Rough figures, taken from calculations and perturbed at random

formula; system; functional; remark; result
4H-SiC; phosphorus on the silicon site beside germanium replacing a silicon atom; approximate HSE06; -; equilibrium binding energy at mid-gap 0.01 eV
monoclinic ZrO2; Cl on O's site next to F on O's site; approximate HSE06; -; +2/+1 charge-state transition energy above the VBM 5.07 eV
ferroelectric orthorhombic HfO2; La_Hf-Mg_Hf pair; approximate HSE06; the host may rearrange around La_Hf–Mg_Hf(+1); ε(+1/0) above the valence band maximum 0.17 eV
alpha-Al2O3; F on O's site next to La on Al's site; approximate HSE06; -; E(+1/-1) − E_VBM 6.45 eV
hafnon (HfSiO4); nearest-neighbour pair of a single H interstitial and a single Ti atom replacing Hf; approximate HSE06; -; complex binding energy with E_F at the valence band's top 0.17 eV
beta-Ga2O3; calcium substituting for gallium paired with a nitrogen atom occupying an oxygen site; approximate HSE06; "Ca_Ga–N_O(+1) has rearranged away from the named sites; the host may rearrange around Ca_Ga–N_O(+1)"; binding energy (positive if they attract) (Ca_Ga(-1) + N_O(+2) → Ca_Ga–N_O(+1)) 1.33 eV